ML estimates for real and hypothetical materials

When U at the Lu position in LiLuTe₂ (space group R-3m, No. 166) is calculated with ML-HSE06 (remark: further charges may be stable), the transition level above valence band (+1/0) is 0.01 eV.
When Y on Ba's site in Ba2CaWO6 (space group I4/m) is calculated with ML-DD-RSH-CAM (remark: further charges may be stable), the transition level above valence band (+1/0) is 4.71 eV.
We ran ML-r2SCAN with HSE06 band edges on C at the N position in MgAl₂SiN₄ (space group I-42m, No. 121) (remark: further charges may be stable) and found that its transition level above valence band (+1/0) is 0.91 eV.
When a F self-interstitial in strontium aluminum fluoride (space group C2/c, No. 15) is calculated with ML-r2SCAN with HSE06 band edges (remark: further charges may be stable), the transition level above valence band (+1/0) is 0.84 eV.